{"formula": "lithium chloride (001) (rock salt type)–palladium(111) interface", "xc": "ML-r2SCAN+rVV10", "remark": "this method failed a lab check", "ideal work of separation [J/m²]": 0.59}
{"formula": "LaGaWO6", "sg": "P21/m", "case": "Ga_i, defect formation energy minimized over growth conditions", "xc": "ML-r2SCAN with HSE06 band edges", "remark": "further charges may be stable", "formation energy with the Fermi level at midgap [eV]": -0.77}
{"formula": "Fm-3m lanthanum monosulfide (100) grown on Fm-3m yttrium dodecaboride (100)", "xc": "ML-r2SCAN+rVV10", "remark": "this method failed a lab check", "ideal work of separation [J/m²]": 2.20}
{"formula": "In0.5Al0.1875Ga0.3125As/In0.5Al0.5As0.3125P0.6875 heterojunction, (001) orientation, at the in-plane lattice constant of GaAs", "xc": "ML-HSE06 with spin–orbit coupling", "remark": "this method failed a lab check", "valence band step from In0.5Al0.5As0.3125P0.6875 to In0.5Al0.1875Ga0.3125As [eV]": 0.58}
{"formula": "Sr24Hf5MoO36", "sg": "P-3", "xc": "ML-r2SCAN0", "predicted bandgap [eV]": 3.62}
{"formula": "GdBiV6O18", "sg": "P1", "xc": "ML-r2SCAN, quasi-harmonic to first order", "r²SCAN orientation-averaged coefficient of linear thermal expansion at 300 K [ppm/K]": 8.6}
{"formula": "MgHf(BO3)2", "sg": "R-3", "xc": "ML-HSE06, on the structure from r2SCAN+U", "ion-clamped dielectric constant": 3.16}
{"formula": "fcc aluminium", "case": "Ge at infinite dilution", "xc": "ML-r2SCAN", "heat of solution ΔH_sol from the pure element [eV]": 0.68}
{"formula": "Sr3Mg2O5", "sg": "Immm", "xc": "ML-r2SCAN", "remark": "without LO-TO splitting", "highest phonon wavenumber at q = 0 (without LO–TO splitting) [cm⁻¹]": 596}
{"formula": "I-42m Zr3GeO8(101) with a Pm-3m nickel monoaluminide (110) overlayer", "xc": "ML-r2SCAN+rVV10 with HSE06 band edges", "remark": "this method failed a lab check", "electron barrier height [eV]": 1.65}
{"formula": "Ba3Zr2O7", "sg": "I4/mmm", "case": "(001) surface, from the bulk band edges", "xc": "ML-r2SCAN", "VBM depth below vacuum [eV]": 4.05}
{"formula": "PtInTe3Li", "sg": "P-3m1", "case": "(0001) surface", "xc": "ML-r2SCAN+D4", "work function [eV]": 4.84}
{"formula": "Mg15ZnO16", "sg": "P4/mmm", "xc": "ML-r2SCAN", "total (electronic + ionic) dielectric constant": 10.2}
{"formula": "MnNi2ZnN", "sg": "P4/mmm", "case": "(100) surface", "xc": "ML-r2SCAN+rVV10", "work function [eV]": 4.49}
{"formula": "amorphous Se0.76Ga0.16Ge0.08", "xc": "ML-r2SCAN+D3", "remark": "a learned potential made the glass", "energy of formation (E_form) [eV atom⁻¹]": -0.23}
{"formula": "ZnGa2P2S(0 1 0) surface", "sg": "Cmc21", "xc": "ML-r2SCAN", "VBM depth below vacuum [eV]": 5.62}